orthorhombic CoTaB4 (Cmmm, #65) | ML-r2SCAN | heat of formation: -0.40 eV per atom
rhombohedral Ga6Zn4O13 (R3m, #160) | ML-r2SCAN (remark: without LO-TO splitting) | highest phonon wavenumber at q = 0 (without LO–TO splitting): 716 cm-1
BeZn3Te4 (P-43m) | ML-r2SCAN+rVV10 | heat of formation: -0.50 eV per atom
junction between BiScO3 and K0.5Ag0.5Ta0.5Nb0.5O3, (001) orientation, at the in-plane lattice constant of SrHf0.75Ti0.25O3 | an ML model of a dielectric-dependent hybrid + spin-orbit coupling (remark: this method failed a lab check) | valence band offset ΔEv (positive if lower in the second layer): 0.38 eV
orthorhombic Zn2MgSi3As6 (Pna21, #33), (010) surface | an ML model of the study of adsorption in HSE06+D4 (starting from r2SCAN's structures) | adsorption energy ΔE_O calculated with HSE06+D4: 0.16 eV
orthorhombic PtNiGe2 (Pmn21, #31) | ML-r2SCAN | unscreened plasma frequency: 4.56 eV
monoclinic Sr3Rb2I8 (C2/m, #12) | ML-r2SCAN+rVV10 | hole effective mass mh*: 5.7 m₀
Mo(110)/scheelite-structured CaWO4(001) interface | ML-r2SCAN+rVV10 (remark: this method failed a lab check) | work of separation: 1.47 J/m^2